formula & space group & system & functional & remark & result \\
\hline
glassy S77Zn23 & - & - & ML-r²SCAN with HSE06's shift & a learned potential made the glass; this method failed a lab check & estimated Tauc gap 2.25 eV \\
TiSn2O4 & P42/mbc & Nb on Ti's site & ML-r²SCAN with HSE06 band edges & further charges may be stable & charge-state transition level (-/0) referenced to the VBM 1.76 eV \\
KDySrTe3 & Cmcm & - & ML-r²SCAN+rVV10 & - & bulk modulus B0 27.4 GPa \\
PdPb2 on an InP(001) substrate & - & - & ML-r²SCAN with HSE06 band edges & this method failed a lab check & electron barrier height 0.46 eV \\
amorphous Si74Y17Ta9 oxynitride with 26% N & - & - & ML-HSE06 & a learned potential made the glass & estimated band gap Eg including band-tail states 4.10 eV \\
Cr4AlLiS8 & F-43m & neutral Cr monovacancy, Cr-rich & ML-r2SCAN & - & E_f 5.21 eV \\
Sn2V3BeMn2O12 & R-3 & - & ML-r²SCAN+U & - & optical permittivity ε_opt 5.34 \\
CuBa2O3 & Immm & migration of the Ba vacancy, ion charge: 2, path: the easiest & ML-HSE06 on a learned potential's paths & - & diffusion barrier 1.39 eV \\
HfO2 & P21/c & Hf vacancy & ML-HSE06 & further charges may be stable & charge-state transition level (0/+) referenced to the VBM 0.81 eV \\
In3DySe2 & Immm & - & ML-PBEsol+SOC & - & bulk resistivity at room temperature 49 micro-ohm cm \\
single-layer PbI2 supported on Pb(111) & - & - & ML-r²SCAN+rVV10 with HSE06 band edges & this method failed a lab check & electron barrier height -0.30 eV \\
ZrTlCuS4 & Imma & antisite Zr on the Tl sublattice & ML-DD-RSH-CAM & further charges may be stable & charge-state transition level (0/+) referenced to the VBM 1.01 eV \\
Ca2BaRb3Br9 & P-3m1 & - & ML-r²SCAN+rVV10 & - & estimated E_gap 4.84 eV \\
film of orthorhombic RuSb2(010) on palmierite-type Ba3V2O8(0001) & - & - & ML-r²SCAN+rVV10 & this method failed a lab check & work per unit area to separate the interface into two free surfaces 0.28 J m⁻² \\
GaCo5Mn4 & P4/mmm & - & ML-r2SCAN & - & estimated E_gap 0.00 eV \\
Pt2RbSe3 & R-3m & Rb monovacancy, in the growth that favours it most & ML-r²SCAN+rVV10 with HSE06 band edges & further charges may be stable & ΔHf (EF = E_VBM + Eg/2) 0.28 eV \\
BeScSi8C4F23 & P63mc & - & ML-r2SCAN & - & estimated E_gap 4.60 eV \\
AlV/a-HfO2 stack & - & - & ML-r2SCAN & a learned potential made the glass; this method failed a lab check & effective work function 3.55 eV \\
BaN3Cl & P21/m & (11-1) slab & ML-r2SCAN & - & ionization potential (IP) 6.04 eV \\
glassy Ti0.73Zr0.16Hf0.11O0.38N1.08 & - & - & ML-r²SCAN+rVV10 & a learned potential made the glass & density (d) 5.21 g/cm^3 \\
C7H14Cl2B4O2Cu & P-1 & - & ML-r²SCAN+rVV10 & - & conduction-band effective mass 9.1 m_e \\
Ir4Ga5Al6 & R3 & - & ML-r2SCAN & - & E_f -0.63 eV atom⁻¹ \\
MgGa2 on Si(001), with segregated Y & - & - & ML-r²SCAN with HSE06 band edges & this method failed a lab check & electron barrier height 0.26 eV \\
Ga2Zn2Sm & I4/mmm & - & ML-r2SCAN & - & rigidity modulus 56 GPa \\